Estimates for ideal, clean interfaces

ML-estimated r²SCAN+rVV10 gives trigonal IrGe₄(101̄1) on tetragonal CuAlS₂(110) (remark: this method failed a lab check: work of separation) a W_sep of 0.7 J m⁻².
ML-estimated r²SCAN+rVV10 gives tetragonal Zr₃GeO₈(101) on orthorhombic BiNbO₄(100) a W_sep of 1.8 J m⁻².
ML-estimated r²SCAN+rVV10 gives P4/mbm YB4(100) on P63/mmc Ti2AlC(0001) a W_sep of 3.12 J m⁻².
ML-estimated r²SCAN+rVV10 gives orthorhombic inverse perovskite Sr₃SiO(100) on A-Nd₂O₃(011̄1) a W_sep of 0.81 J m⁻².
ML-estimated r²SCAN+rVV10 predicts that hexagonal HfB₂(0001) on emplectite BiCuS₂(001) (remark: this method failed a lab check: work of separation) has a W_sep of 3.19 J m⁻².
ML-estimated r²SCAN+rVV10 gives P6/mmm TaB2(0001) on F-43m InSb(111)A (remark: this method failed a lab check: work of separation) a W_sep of 2.9 J m⁻².
ML-estimated r²SCAN+rVV10 gives P63/mmc YSF(10-10) on Pm-3m BaZrO3(100) a W_sep of 0.65 J m⁻².
ML-estimated r²SCAN+rVV10 gives cubic HfO₂(110) on scheelite HfGeO₄(103) a W_sep of 2.17 J m⁻².
ML-estimated r²SCAN+rVV10 gives Pm-3m KZnF3(100) on F-43m TiNiSn(110) a W_sep of 1.41 J m⁻².
ML-estimated r²SCAN+rVV10 gives AlB2-type YbSi₂(101̄1) on orthorhombic Rb₂S₃(100) (remark: this method failed a lab check: work of separation) a W_sep of 0.94 J m⁻².
ML-estimated r²SCAN+rVV10 predicts that tetragonal Cr₅B₃(101) on oP₁₀-CrB₄(101) has a W_sep of 4.74 J m⁻².
ML-estimated r²SCAN+rVV10 predicts that body-centered tetragonal Pa(110) on tetragonal CuMnAs(100) has a W_sep of 3.05 J m⁻².
ML-estimated r²SCAN+rVV10 gives rhombohedral Ti₂O₃(112̄0) on cubic RuAl(100) a W_sep of 3.59 J m⁻².
ML-estimated r²SCAN+rVV10 predicts that bcc Cr(110) on cubic LaS(100) has a W_sep of 1.81 J m⁻².
ML-estimated r²SCAN+rVV10 gives orthorhombic NbB(010) on orthorhombic ScGe(111) a W_sep of 3.32 J m⁻².
ML-estimated r²SCAN+rVV10 gives hexagonal Be(0001) on CsCl-type VTc(100) a W_sep of 4.42 J m⁻².